Estimates, from a fitted model

strontium niobium molybdenum oxide (Sr6Nb3Mo4O23) has an ML-estimated refractive index that is 1.90.

RbGaGe2O6 has an ML-estimated refractive index that is 1.75.

BaTeCO5 has an ML-estimated refractive index that is 1.82.